Rough figures, taken from calculations and perturbed at random.

Modelling the GaAs-on-Ge(001) heterojunction with approximate HSE06, one finds that the conduction-band offset (GaAs minus Ge) is -0.22 eV.
The table lists the approximate HSE06 conduction-band offset (Si minus Si₀.₇₅Ge₀.₂₅) for the interface of Si on Si0.75Ge0.25(001) (remark: the alloy is an ordered stand-in) as about -0.1 eV.
Based on approximate HSE06, the conduction-band offset (Ge minus Si₀.₂₅Ge₀.₇₅) for the interface of Ge on Si0.25Ge0.75(001) (remark: the alloy is an ordered stand-in) is estimated at about -0.13 eV.
Q: What is the approximate HSE06 conduction-band offset (In₀.₅Ga₀.₅P minus GaAs) for the interface of In0.5Ga0.5P on GaAs(001)? A: 0.28 eV.
